Estimates, from a fitted model

Here, Hf0.05Zr0.95O2 has an ML-estimated high-frequency dielectric constant of 4.82.
Here, Cd2Cr3Sb5Sr has an ML-estimated high-frequency dielectric constant of 15.1.